Machine-learning estimates, not calculations

estimated r2SCAN+rVV10 predicts that a WSi2(001)/MgTe2(100) stack (remark: this method failed a lab check: work of separation) has an interfacial work of separation of 0.91 J/m².
estimated r2SCAN+rVV10 gives a NbSe3(10-1)/Rh2P(111) stack an interfacial work of separation of 0.97 J/m².
estimated r2SCAN+rVV10 gives a LiGa(110)/CdZnTe2(100) [zincblende (110)] stack (remark: this method failed a lab check: work of separation) an interfacial work of separation of 1.06 J/m².
estimated r2SCAN+rVV10 predicts that a ZrTe3(10-1)/GeSe(001) stack (remark: this method failed a lab check: work of separation) has an interfacial work of separation of 0.53 J/m².
estimated r2SCAN+rVV10 gives a MnTe(0001)/Nd2O2S(0001) stack an interfacial work of separation of 0.44 J/m².
estimated r2SCAN+rVV10 predicts that R-3c Zr3O(10-11) on Pm-3m TlCl(100) (remark: this method failed a lab check: work of separation) has an interfacial work of separation of 1.6 J/m².
estimated r2SCAN+rVV10 predicts that the interface between V(110) and Sr-terminated SrVO3(001) (cubic perovskite type) (remark: this method has passed no lab check, and failed one on pairs that react) has an interfacial work of separation of 1.68 J/m².
estimated r2SCAN+rVV10 gives a V5Si3(110)/PtSn2(110) stack an interfacial work of separation of 2.66 J/m².
estimated r2SCAN+rVV10 predicts that a K(100)/Ta(110) stack has an interfacial work of separation of 0.91 J/m².
estimated r2SCAN+rVV10 predicts that P63/mmc InGaO3(0001) on R-3m Ba3P2O8(0001) has an interfacial work of separation of 0.54 J/m².
estimated r2SCAN+rVV10 gives Fddd TiSi2(010) on Fm-3m Li2O(111) (remark: this method failed a lab check: work of separation) an interfacial work of separation of 0.45 J/m².
estimated r2SCAN+rVV10 gives Fm-3m NaBr(110) on P63/mmc InGaO3(11-20) an interfacial work of separation of 0.75 J/m².
estimated r2SCAN+rVV10 gives a ScAl3(111)/YAg(110) stack an interfacial work of separation of 2.27 J/m².
estimated r2SCAN+rVV10 predicts that I4/mcm CoSn2(110) on Pm-3m Na3OCl(100) (remark: this method failed a lab check: work of separation) has an interfacial work of separation of 1.22 J/m².
estimated r2SCAN+rVV10 predicts that a ZnGa2O4(110)/NaHoS2(10-14) stack has an interfacial work of separation of 1.03 J/m².
estimated r2SCAN+rVV10 predicts that a HoAuSn(110)/CuInSe2(110) stack has an interfacial work of separation of 1.4 J/m².
estimated r2SCAN+rVV10 predicts that an Ag(110)/Sr2NI(0001) stack (remark: this method failed a lab check: work of separation) has an interfacial work of separation of 0.36 J/m².
estimated r2SCAN+rVV10 gives P-3m1 HfSe2(0001) on Fm-3m Rb2Se(111) an interfacial work of separation of 0.25 J/m².
estimated r2SCAN+rVV10 predicts that a MoSi2(001)/ZnSiN2(010) stack (remark: this method failed a lab check: work of separation) has an interfacial work of separation of 2.29 J/m².
estimated r2SCAN+rVV10 gives Pnma TiSi(210) on P-62m TaN(10-10) an interfacial work of separation of 3.58 J/m².
estimated r2SCAN+rVV10 predicts that P-421m BaS3(101) on I4/mmm Bi2O2Te(101) has an interfacial work of separation of 0.51 J/m².
estimated r2SCAN+rVV10 predicts that a Sn(100)/YCo5(10-10) stack has an interfacial work of separation of 3.42 J/m².
estimated r2SCAN+rVV10 predicts that a LaZn(100)/BaHCl(001) stack (remark: this method failed a lab check: work of separation) has an interfacial work of separation of 0.37 J/m².
estimated r2SCAN+rVV10 gives a K2MgH4(001)/Cu2ZnSnSe4(100) stack an interfacial work of separation of 0.57 J/m².